{"formula": "FeCuBi", "sg": "P4/nmm", "xc": "ML-DFT-PBEsol", "resistivity ρ at 300 K [μΩ-cm]": 20}
{"formula": "Ta₃Co₅Pd₈F₅", "sg": "P1", "xc": "ML-DFT-r2SCAN", "predicted band-gap energy [eV]": 0.0}
{"formula": "a-Ge₅₄As₁₇Te₁₇Se₁₂ (at.%)", "xc": "ML-DFT-HSE06", "remark": "a learned potential made the glass", "predicted bandgap energy with band tails omitted [eV]": 1.4}
{"formula": "a-Ge₂₂As₄₀Te₃₈ (at.%)", "xc": "ML-DFT-HSE06", "remark": "a learned potential made the glass", "predicted bandgap energy with band tails omitted [eV]": 1.4}
{"formula": "LiLaSiO4", "sg": "P63", "xc": "ML-DFT-r2SCAN", "m_e* [m_0]": 2.7}
{"formula": "CdInAsS", "sg": "R3m", "case": "Co_S", "xc": "ML-DFT-HSE06", "remark": "further charges may be stable", "(+/0) CTL above the VBM [eV]": 0.3}
{"formula": "interface between Al₀.₈In₀.₂O₁.₅ and MoSe₂ monolayer", "xc": "ML-r²SCAN with hybrid band edges", "remark": "a learned potential made the glass; this method failed a lab check", "conduction-band edge of Al₀.₈In₀.₂O₁.₅ above that of MoSe₂ [eV]": 0.6}
{"formula": "Sr₃Pd₃Ag₈", "sg": "Immm", "xc": "ML-DFT-r2SCAN", "predicted band-gap energy [eV]": 0.0}